Estimated by a model fitted to DFT

1. CaF2 (Fm-3m), Lu migration by the interstitial mechanism, fluorite-type, charge +1: ML-predicted r2SCAN migration barrier 1.48 eV
2. diamond-cubic germanium, migration of the Nb_Ge–Va_Ge pair, 1- charge state: ML-HSE06 migration barrier 1.69 eV
3. tetragonal zirconium dioxide, migration of the Cu interstitial, neutral charge state: ML-HSE06 migration barrier 1.5 eV
4. zincblende zinc sulphide, migration of the Ta interstitial, 1+ charge state: surrogate r2SCAN migration barrier 1.18 eV
5. wurtzite gallium(III) nitride, migration of the Mn interstitial, 3+ charge state: ML-estimated r2SCAN migration barrier 1.31 eV
6. ordered crystalline IGZO, migration of the W interstitial, 3+ charge state: ML-predicted r2SCAN migration barrier 1.23 eV
7. cuprite copper(I) oxide, migration of the S interstitial, neutral charge state: surrogate HSE06 migration barrier 0.7 eV
8. zincblende gallium(III) phosphide, migration of the Ta interstitial, 1+ charge state: ML-HSE06 migration barrier 1.64 eV
9. 4H-silicon carbide, migration of the S_C–Va_C pair, 2+ charge state: ML-r2SCAN migration barrier 4.67 eV
10. diamond-cubic silicon, migration of the Zn_Si–Va_Si pair, 2+ charge state: surrogate HSE06 migration barrier 1.4 eV
11. InP (F-43m), Ni migration by the interstitial mechanism, zinc-blende, charge 0: estimated HSE06 migration barrier 0.67 eV
12. zincblende boron arsenide, migration of the Mn interstitial, 1+ charge state: ML-predicted r2SCAN migration barrier 1.32 eV
13. rocksalt titanium monocarbide, migration of the Zr_Ti–Va_Ti pair: ML-r2SCAN migration barrier 4.75 eV
14. rutile titania, migration of the Hf interstitial, 2+ charge state: ML-estimated r2SCAN migration barrier 1.76 eV
15. zincblende gallium(III) arsenide, migration of the Si interstitial, 2- charge state: surrogate HSE06 migration barrier 1 eV
16. wurtzite beryllia, migration of the As_Be–Va_Be pair, 1- charge state: ML-estimated HSE06 migration barrier 2.5 eV
17. zincblende aluminum arsenide, migration of the F_As–Va_As pair, 1- charge state: ML-r2SCAN migration barrier 2.67 eV
18. zincblende cadmium telluride, migration of the Ti interstitial, 1+ charge state: ML-estimated HSE06 migration barrier 1.07 eV
19. TaC (Fm-3m), Si migration by the vacancy mechanism, rock-salt, on Ta's site, paired with a vacancy of Ta: ML-estimated r2SCAN migration barrier 4.65 eV
20. rocksalt titanium mononitride, migration of the Pd_N–Va_N pair: surrogate r2SCAN migration barrier 3.29 eV
21. zincblende zinc telluride, migration of the Ti interstitial, neutral charge state: surrogate r2SCAN migration barrier 0.79 eV
22. fluorite-type cobalt disilicide, migration of the F_Si–Va_Si pair: surrogate r2SCAN migration barrier 1.92 eV
23. SiO2 (P3221), Sc migration by the interstitial mechanism, α-quartz, charge +1: ML-predicted r2SCAN migration barrier 0.51 eV
24. diamond-cubic carbon, migration of the Au_C–Va_C pair, 1- charge state: surrogate HSE06 migration barrier 9.67 eV